Within ML-RPBE, a (010)-oriented surface of orthorhombic Sr2Ru5B4 (strontium ruthenium boride) (No. 69) is found to have an E_ads of CO (RPBE) of -2.1 eV.